Properties predicted by machine learning for real and hypothetical materials:

- Pr3Cu4Sn2Ge2 (space group Immm, #71): ML-DFT (PBEsol) electron-phonon resistivity at 300 K 23 micro-ohm cm
- ZnMo8O10 (space group I4_1md, #109): ML-DFT (PBEsol) electron-phonon resistivity at 300 K 75 micro-ohm cm
- TaPdSi (space group Pnma, #62): ML-r2SCAN meta-GGA electron-phonon resistivity at 300 K 79 micro-ohm cm
- DyNiSn (space group Pnma): ML-r2SCAN meta-GGA electron-phonon resistivity at 300 K 37 micro-ohm cm
- Bi4MoW (space group Pmmm): ML-PBEsol + spin-orbit coupling electron-phonon resistivity at 300 K 70 micro-ohm cm
- Ta2VB4 (space group P-43m): ML-r2SCAN meta-GGA electron-phonon resistivity at 300 K 13 micro-ohm cm
- La6Cr13Ni13B4 (space group P6/mmm): ML-DFT (PBEsol) electron-phonon resistivity at 300 K 171 micro-ohm cm
- Ta6MoCr (space group I4/mmm, #139): ML-r2SCAN meta-GGA electron-phonon resistivity at 300 K 17 micro-ohm cm
- TaVRuAl (space group F-43m, #216): ML-PBEsol + spin-orbit coupling electron-phonon resistivity at 300 K 62 micro-ohm cm
- Hf8Ta4Co9Rh3 (space group R-3c): ML-r2SCAN meta-GGA electron-phonon resistivity at 300 K 84 micro-ohm cm
- SrCaZn3 (space group Cmcm, #63): ML-r2SCAN meta-GGA electron-phonon resistivity at 300 K 28 micro-ohm cm
- antiperovskite Tb3AlC: ML-r2SCAN meta-GGA electron-phonon resistivity at 300 K 81 micro-ohm cm
- Ir4Si3 (space group R-3m): ML-r2SCAN meta-GGA electron-phonon resistivity at 300 K 7 micro-ohm cm
- Hf2TiPt3Zn3 (space group Pca2_1, #29): ML-r2SCAN meta-GGA electron-phonon resistivity at 300 K 59 micro-ohm cm
- CaAuPt (space group Imm2, #44): ML-r2SCAN meta-GGA electron-phonon resistivity at 300 K 15 micro-ohm cm
- LaAu2Mn2 (space group P4/nmm): ML-PBEsol + spin-orbit coupling electron-phonon resistivity at 300 K 99 micro-ohm cm